Source of all values: a machine-learned model estimating the named method's output, not calculations or measurements. Some random noise has been added.

If you need the best-site segregation energy for a single B atom replacing Si at the FeB4/Si(110) interface (remark: an idealized interface), ML-r2SCAN gives -1.0 eV.
The predicted interfacial segregation energy (energy at the preferred interface site, taking the semiconductor interior as zero) for the P_Si substitutional defect located at the Si(111)/CuZn boundary (remark: an idealized interface), using ML-r2SCAN, is -0.95 eV.
Evaluating the interfacial segregation energy (energy at the preferred interface site, taking the semiconductor interior as zero) for substitutional Be located at the Ge(111)/La5Si3 (relaxed from COD 1531377) boundary (remark: an idealized interface) with ML-r2SCAN gives about -0.82 eV.
With ML-r2SCAN, the dopant segregation energy for S occupying one Ge site where La meets Ge(111) (remark: an idealized interface) is -7.1 eV.
Our ML-r2SCAN estimate of the interface segregation energy (referenced to the dopant inside the semiconductor, negative if the best interface site attracts it) for HfGe on Si(111) with the Sn_Si substitutional defect at the interface (remark: an idealized interface) is -0.48 eV.
If ML-r2SCAN is used for the TaV2/Si(110) interface with a substitutional Bi atom (remark: an idealized interface), the resulting segregation energy (dopant energy at the best interface site minus that inside the semiconductor) is -0.9 eV.
ML-r2SCAN | the Be_Si substitutional defect at the interface of Rh2Sb (relaxed from COD 7222905) on Si(001) (remark: an idealized interface) | dopant segregation energy (best interface site relative to the semiconductor interior, negative if the interface is preferred) | -1.0 eV
We report the ML-r2SCAN bulk-to-interface transfer energy (dopant energy at the best interface site minus that in the semiconductor) for the Cd/Si(001) heterointerface hosting S occupying one Si site (remark: an idealized interface) as -2.9 eV.
The ML-r2SCAN data give the dopant segregation energy (positive if the dopant prefers the semiconductor interior to every interface site) for an extra Ru atom between lattice sites at an interface site in the Zr5Ge3/Si(111) stack (remark: an idealized interface) as -2.1 eV.
Within ML-r2SCAN, the segregation energy per atom (most stable interface position minus a position inside the semiconductor) for Zn at a site normally held by Si at the W/SiGe(110) interface (remark: an idealized interface) comes to about -1.1 eV.
The ML-r2SCAN data give the segregation energy (energy change on moving the dopant from inside the semiconductor to its most stable interface site) for an extra Cl atom between lattice sites where RhSn2 meets Si(001) (remark: an idealized interface) as about -3.3 eV.
The ML-r2SCAN value of the best-site segregation energy (interface minus semiconductor interior) for F at an interstitial site sitting between the Re (hcp) film and the SiGe(001) surface (remark: an idealized interface) is -0.9 eV.
ML-r2SCAN puts the energy of segregation (dopant at the optimal interface site minus dopant in the semiconductor) for Ag at an interstitial site located at the Si(001)/Er5Si3 (Mn5Si3 type) boundary (remark: an idealized interface) at -2.6 eV.
What does ML-r2SCAN give for the segregation energy (energy change on moving the dopant from inside the semiconductor to its most stable interface site) of one vanadium atom in an interstitial position at the interface between Nb5Si3 (relaxed from COD 1528784) and SiGe(001) (remark: an idealized interface)? -2.3 eV.
The ML-r2SCAN result for the segregation energy (minimum dopant energy over interface sites minus its energy within the semiconductor) of the C interstitial at the Ti2Ga3/Si(001) interface (remark: an idealized interface) is about -2.88 eV.
Here the segregation energy (dopant energy at the best interface site minus that inside the semiconductor) for an extra Pt atom between lattice sites sitting between the ErBi (relaxed from COD 1539423) film and the Si(110) surface (remark: an idealized interface) is given by ML-r2SCAN as -2.7 eV.
The predicted dopant segregation energy for Te on the Ge sublattice at the interface of Ge(001) with an overlayer of amorphous Zr0.8Sc0.2O1.9 (remark: an idealized interface; a learned potential made the glass), using ML-r2SCAN, is -1.4 eV.
The ML-r2SCAN prediction for the minimum segregation energy (interface minus semiconductor interior, at the most favourable site) of NiSi2 on SiGe(110) with one Sb atom in place of a host Si atom at the interface (remark: an idealized interface) is -0.3 eV.
